formula & theory & remark & static dielectric constant \\
\hline
a-In$_{0.67}$Hf$_{0.21}$Si$_{0.12}$O$_{1.67}$ & ML-r2SCAN meta-GGA & a learned potential made the glass & 15.4 \\
Zr$_{0.45}$Al$_{0.3}$Rh$_{0.25}$ metallic glass (2.756 g/cm3) & ML-r2SCAN meta-GGA & a learned potential made the glass & 17.7 \\
a-Ti$_{0.75}$La$_{0.15}$Sc$_{0.1}$O$_{1.88}$ & ML-r2SCAN meta-GGA & a learned potential made the glass & 29.1 \\
a-Li$_{0.53}$Si$_{0.47}$O$_{1.21}$ & ML-r2SCAN meta-GGA & a learned potential made the glass & 6.25 \\
amorphous Si93Ta7 oxynitride with 12% N & ML-r2SCAN meta-GGA & a learned potential made the glass & 4.81 \\
a-La$_{0.61}$Hf$_{0.39}$O$_{1.7}$ & ML-r2SCAN meta-GGA & a learned potential made the glass & 23.3 \\
a-H$_{0.63}$Ge$_{0.21}$B$_{0.11}$Zn$_{0.05}$ (1.889 g/cm3) & ML-r2SCAN meta-GGA & a learned potential made the glass & 9.3 \\
amorphous aluminum zirconium boron oxynitride (Al$_{0.81}$Zr$_{0.1}$B$_{0.09}$O$_{1.266}$N$_{0.189}$) & ML-r2SCAN meta-GGA & a learned potential made the glass & 9.7 \\
a-Se$_{0.65}$Ge$_{0.22}$As$_{0.13}$ & ML-r2SCAN meta-GGA & a learned potential made the glass & 8.7 \\
a-As$_{0.39}$Se$_{0.33}$Ge$_{0.28}$ & ML-r2SCAN meta-GGA & a learned potential made the glass & 14.5 \\
amorphous Hf29Sr27Sc25Al19 oxynitride with 42% N & ML-r2SCAN meta-GGA & a learned potential made the glass & 16.6 \\
a-Zr$_{0.46}$Si$_{0.29}$Bi$_{0.25}$O$_{1.88}$ & ML-r2SCAN meta-GGA & a learned potential made the glass & 16.9 \\
amorphous aluminum silicon oxynitride (Al$_{0.64}$Si$_{0.36}$O$_{1.557}$N$_{0.082}$) & ML-r2SCAN meta-GGA & a learned potential made the glass & 6.91 \\
a-Ti$_{0.52}$Ta$_{0.28}$Al$_{0.2}$O$_{2.04}$ & ML-r2SCAN meta-GGA & a learned potential made the glass & 20.6 \\
amorphous hafnium aluminum magnesium oxynitride (Hf$_{0.82}$Al$_{0.1}$Mg$_{0.08}$O$_{0.063}$N$_{1.204}$) & ML-r2SCAN meta-GGA & a learned potential made the glass & 24.2 \\
a-Sn$_{0.6}$Zn$_{0.31}$Zr$_{0.09}$O$_{1.69}$ & ML-r2SCAN meta-GGA & a learned potential made the glass & 15.4 \\